Estimates, from a fitted model

Columns: ML-estimated volume per atom [Å³]; ML-estimated thermal conductivity κ [W m⁻¹ K⁻¹]
LaMgGe₂ is 23, 10
MgSnB₂Te₆ is 28, 1.2
monoclinic PbTe₃O₇ (space group P2₁/m) is 16.1, 1.1
C₅F₃I₁₄NbO₂P₂ is 32, 1.1
orthorhombic Rb₂CdGe₃Te₈ (space group P2₁2₁2₁) is 36, 0.52
RbSrAsO₄ is 16.3, 1.8
Ca₁₀Ge₃H₄O₁₈ is 12.7, 3.1
Yb₀.₈Zr₀.₂ is 36, 1.5